# Approximate values from a learned model for real and hypothetical materials (not first-principles results)

ML-DFT-PBEsol run on MoN [P63/mmc] finished: room-temperature resistivity = 15 μΩ·cm
ML-HSE06+SOC run on Cd0.1875Mg0.8125S0.6875Te0.3125/Hg0.375Zn0.0625Mg0.5625Se interface grown on InP(001) (remark: this method failed a lab check) finished: valence band offset (first layer relative to the second layer) = 0.2 eV
ML-DFT-r2SCAN run on CsLiPrNbO5 [P4212] finished: electronic part of the relative permittivity (εel) = 3.7
ML-r2SCAN+rVV10 with HSE06 band edges run on α-In2Se3 monolayer (octahedral In down)/As (01-12) (remark: this method failed a lab check) finished: φBn = -0.3 eV
ML-DFT-r2SCAN run on Rb3AlB4O9 [P21/m, no. 11] finished: effective mass of a hole (m*h) = 12 m_e
ML-DFT-r2SCAN run on IrMo–ZrO2 interface (remark: a learned potential made the glass; this method failed a lab check) finished: effective gate work function φm,eff = 4.3 eV
ML-r2SCAN+U run on Tl3PuBr6 [P21/c, no. 14] finished: predicted VBM–CBM gap = 2.0 eV
ML-r2SCAN+U run on Pu6MnNi6O17 [Cmmm] finished: electron effective mass = 11 m_e